Throughout this document, values are a machine-learned model's estimates of what the named functional would produce, not calculations or measurements. Some random noise has been added.

Estimated segregation energy (best interface site versus semiconductor bulk, negative values favour pile-up) for the Ti3Rh5/Si(111) heterointerface hosting a single aluminum interstitial (remark: an idealized interface) (surrogate DFT (r2SCAN)): about -3.2 eV.
For the indium-gold pair (In_Si–Au_Si) in diamond cubic Si, the binding energy Eb (neutral pair from neutral constituents, positive = bound) at the surrogate hybrid DFT (HSE06) level of theory is about 0.6 eV.
Surrogate hybrid DFT (HSE06) binding energy (positive if they attract) (between neutral defects) for an interstitial Zn atom complexed with a P dopant on a Si site (Zn<sub>i</sub>–P<sub>Si</sub>) in zinc-blende SiGe (an ordered alloy): about 0.78 eV.
For the Hf(0001)/baddeleyite-type HfO2(111) stack with 7.5 chlorine atoms per square nanometre between the layers (remark: not checked against measurements), we find the surrogate DFT (r2SCAN) relaxed separation work to be 0.02 J/m².
The surrogate r2SCAN+rVV10 number for the work of separation (relaxed separated slabs minus the joined interface, per unit area, with the impurity on its preferred side) of the CuPd(110)/Sr-terminated SrVO3(001) interface with 11.0 atoms of hydrogen per square nanometre (remark: this method has passed no lab check, and failed one on pairs that react) is 1.2 J/m².
Question: For the (Zn_i–Zn_i) defect complex in zinc-blende Si0.5Ge0.5 (ordered alloy structure), what is the E_b (> 0 is attractive) for neutral pair from neutral constituents in surrogate hybrid DFT (HSE06)? Answer: about 1.20 eV.
Result for antimony substituting for Si at the buried interface of YZn-covered Si(001) (remark: an idealized interface), surrogate DFT (r2SCAN) level, interfacial dopant segregation energy: -1.48 eV.
Our surrogate r2SCAN+rVV10 estimate of the work of adhesion (energy per area to part the interface into relaxed surfaces, leaving the impurity where the energy is lower) for the Ag(001)-on-NbSi2(11-21) interface carrying 12.9 oxygen atoms per square nanometre (remark: this method has passed no lab check, and failed one on pairs that react) is 0.7 J/m².
[surrogate DFT (r2SCAN)] The dopant segregation energy for substitutional nitrogen placed at the Mo-on-Si(111) interface (remark: an idealized interface) is -2.18 eV.
If you need the relaxed film-substrate work of separation for Cr(110) in contact with NbB(111) across an interface containing 4.9e14 atoms/cm² of manganese (remark: this method has passed no lab check, and failed one on pairs that react), surrogate r2SCAN+rVV10 gives 4.3 J/m².
